Machine-learning estimates, not calculations

{"compound": "PbS(100) (Fm-3m) covered by ZrAl3(001) (I4/mmm)", "method": "ML-r2SCAN+rVV10", "remark": "this method failed a lab check: work of separation", "work of separation [J/m²]": 1.15}
{"compound": "Fm-3m PtIn2(110) on Fm-3m Na2Te(110)", "method": "ML-r2SCAN+rVV10", "remark": "this method failed a lab check: work of separation", "work of separation [J/m²]": 0.71}
{"compound": "MoS2(0001) (P63/mmc) covered by Nb3Si2(110) (P4/mbm)", "method": "ML-r2SCAN+rVV10", "remark": "this method failed a lab check: work of separation", "work of separation [J/m²]": 1.2}
{"compound": "I-42d MgGeAs2(100) on Pbca PdSe2(001)", "method": "ML-r2SCAN+rVV10", "work of separation [J/m²]": 0.45}
{"compound": "CoAl2O4(110) (Fd-3m) covered by Pt(100) (Fm-3m)", "method": "ML-r2SCAN+rVV10", "remark": "this method failed a lab check: work of separation", "work of separation [J/m²]": 1.68}
{"compound": "HoHg(111) (Pm-3m) covered by YZn(100) (Pm-3m)", "method": "ML-r2SCAN+rVV10", "work of separation [J/m²]": 2.52}
{"compound": "NbFeSb(110) (F-43m) covered by GaSb(110) (F-43m)", "method": "ML-r2SCAN+rVV10", "work of separation [J/m²]": 2.45}
{"compound": "AlInAs2(100) (P-4m2) [zincblende (110)] covered by YSe(100) (Fm-3m)", "method": "ML-r2SCAN+rVV10", "remark": "this method failed a lab check: work of separation", "work of separation [J/m²]": 1.09}